TaPd<sub>2</sub> on an AlGaAs<sub>2</sub>(110) substrate / ML-r2SCAN meta-GGA / interface energy: 0.7 J/m²
La<sub>4</sub>Rh<sub>3</sub> on a Si(111) substrate, with segregated Pt / ML-r2SCAN meta-GGA / interface energy: -0.9 J/m²
Ti<sub>3</sub>Ga on a 6H-SiC(0001) substrate / ML-r2SCAN meta-GGA / interface energy: 0.4 J/m²
NiSi<sub>2</sub> on a ZnO(0001) substrate / ML-r2SCAN meta-GGA / interface energy: -1.6 J/m²
VPd<sub>3</sub> on a Si(100) substrate, with segregated Ge / ML-r2SCAN meta-GGA / interface energy: -0.5 J/m²
WB<sub>2</sub> on a Ge(111) substrate / ML-r2SCAN meta-GGA / interface energy: 1.7 J/m²
Ca<sub>5</sub>Ge<sub>3</sub> on a ZnS(110) substrate / ML-r2SCAN meta-GGA / interface energy: -1.3 J/m²
Mo<sub>2</sub>S<sub>3</sub> on a H-terminated diamond(111) substrate / ML-r2SCAN meta-GGA / interface energy: -0.2 J/m²